Estimates from a network trained on simulations for real and hypothetical materials (not first-principles results).

Calculations on Fe3C2 in P4/mbm with ML-DFT (r2SCAN) yield a Debye temp. of 653 K.
With ML-DFT (r2SCAN), we obtain for La2Rh4SiP3 in P-4m2 a Debye temp. of 367 K.
With ML-DFT (r2SCAN), we obtain for LiTiO(AsO4) in Pnma a Debye temp. of 562 K.
With ML-r2SCAN+rVV10, we obtain for rhombohedral BiAm4Se5 in #166 a Debye temp. of 192 K.